Predictions of a model fitted to DFT for real and hypothetical materials:

Calculations on amorphous Hf56Si37Zr7 oxide with ML-r²SCAN+rVV10 (remark: a learned potential made the glass) yield a Young's modulus of 108 GPa.

With ML-r²SCAN+U, we obtain for the (100) surface plane of Fe4Y2O9 (Pbam) (from the bulk band edges) an ionization potential of 5.2 eV.

Calculations on the (100) surface plane of GaIr4Y4 (C2/m) with ML-DFT (r2SCAN) yield a surface energy of 1.3 J/m².

Calculations on a-ZrO2 covered by Bi3Zr, with 2 O/nm² at the interface with ML-DFT (r2SCAN) (remark: a learned potential made the glass) yield a unrelaxed work of separation of 2.3 J/m².

With ML-r²SCAN+rVV10, we obtain for Ag3Y2Sb3 (R3c) an estimated band gap of 0.1 eV.

With ML-r²SCAN+rVV10 with HSE06 band edges, we obtain for an orthorhombic CaTiO3(100)/cubic Na2S(111) stack a valence offset (film less substrate) of -2.0 eV.

With ML-DFT (r2SCAN), we obtain for SnCd3La2Si4 (P-4m2) an estimated band gap of 0.0 eV.

Calculations on V_Mg migration in FeMgAs8 (P21/c) (ion charge: 2, path: the easiest) with ML-r²SCAN on a learned potential's paths yield a migration barrier of 2.1 eV.

With ML-DFT (r2SCAN), we obtain for PtNi2Fe (Cmcm) a plasma frequency of 5.4 eV.

Calculations on the (11-22) surface plane of Ga9Mn2Ba (P6/mmm) with an ML model of the study of adsorption in HSE06+D4 (starting from r²SCAN's structures) yield an adsorption energy of O by HSE06+D4 of -0.8 eV.

Calculations on (N2H6)Cl2 (Pa-3) with ML-r²SCAN+rVV10 yield a hole mass of 4 m_e.

With ML-r²SCAN+rVV10, we obtain for cubic LiH(100) grown on hexagonal Lu(0001), coincidence cell 2 (remark: this method failed a lab check) a work of separation of 1.4 J/m².

With ML-r²SCAN+rVV10, we obtain for the Al3Sc(111)/C54-structured TiSi2(010) interface (remark: this method failed a lab check) a work of separation of 2.5 J/m².

Calculations on amorphous Ge23Sb9Te68 with ML-r²SCAN+D3 (remark: a learned potential made the glass) yield a formation energy of 0.1 eV/atom.

Calculations on NbGa3 on ZnSe(001) with ML-DFT (r2SCAN) yield an interface energy of 1.0 J/m².

With ML-DFT (r2SCAN), we obtain for HfRbAsS (P4/nmm) a static permittivity of 16.